Machine-learning estimates, not calculations

crystal & symmetry & system & method & result \\
\hline
2H-WS2 & P63/mmc & interstitial K atom and a single Mg atom replacing W on neighbouring sites & surrogate HSE06 & binding energy of the complex formed via Mg_W(-2) + K_i(+1) → Mg_W–K_i(-1) 1.17 eV \\
low quartz (SiO2) & - & nearest-neighbor pair of a vacant Si site and Be replacing a Si atom & estimated HSE06 & binding energy of the -2 complex 1.24 eV \\
hexagonal La2O3 & - & nearest-neighbour configuration of interstitial O and the Cl-on-O substitution & ML-HSE06 & fixed-charge binding energy for Cl_O(+1) + O_i(+2) → Cl_O–O_i(+3) 0.19 eV \\
cuprite (Cu2O) & - & S substituting for O beside Mg in place of one Cu atom & surrogate HSE06 & binding energy of the pair in charge state -1 0.07 eV \\